Estimates for ideal, clean interfaces

Sr3As4(110)/LaCuO2(01-12) was studied in ML-r²SCAN+rVV10, where its separation work equals 0.85 J m-2.

BaSnO3(110)/rhombohedral CuAlO2(01-12) was studied in ML-r²SCAN+rVV10, where its separation work equals 1.61 J m-2.

Within ML-r²SCAN+rVV10, BaMoO3(111)/SrCO3(100) (remark: this method failed a lab check: work of separation) is found to have a separation work of 1.11 J m-2.

NdGa2(0001)/NdCd(110) was studied in ML-r²SCAN+rVV10, where its separation work equals 2.22 J m-2.

MnAs(10-10)/Pd3B(001) was studied in ML-r²SCAN+rVV10, where its separation work equals 2.21 J m-2.

SmRh(100)/PdSi(011) was studied in ML-r²SCAN+rVV10, where its separation work equals 3.74 J m-2.

Pm-3n W(100) on Pnma TiB(001) was studied in ML-r²SCAN+rVV10, where its separation work equals 5.03 J m-2.

R-3m Sr2NBr(10-14) on P42/mnm MgF2(101) was studied in ML-r²SCAN+rVV10, where its separation work equals 0.54 J m-2.